Predictions of a model fitted to DFT (not calculations):

We ran ML-r2SCAN+rVV10 on amorphous Al59Ba41 oxide (remark: a learned potential made the glass) and found that its formation energy is -3.2 eV/atom.